Mo3Se2S4 (space group P-6m2) was studied in ML-r2SCAN+rVV10, where its shear modulus equals 35.9 GPa.
MgZr(VO4)2 (space group C2/m) was studied in ML-r2SCAN, where its bulk modulus equals 73 GPa.
Within ML-r2SCAN+rVV10 with HSE06 band edges, orthorhombic SrSn(010) on top of orthorhombic GeAsSe(001) (remark: this method failed a lab check) is found to have an electron barrier of 0.63 eV.
a (101)-oriented Mg2GeSe4 surface (space group I-42m) was studied in ML-r2SCAN+rVV10, where its ionization energy equals 6.15 eV.
Li4Ga3BiSe8 (space group I4_1/amd) was studied in ML-r2SCAN, where its estimated band gap equals 1.49 eV.
Within ML-r2SCAN, LaNiRuP2 (space group I-4m2) is found to have a plasma frequency of 3.88 eV.
MgAlCrS4 (space group Imma) was studied in ML-HSEsol, where its static dielectric constant equals 9.7.
The (101) surface of Cs2Li2PbO4 (space group P-1) was studied in ML-r2SCAN, where its ionization energy equals 3.83 eV.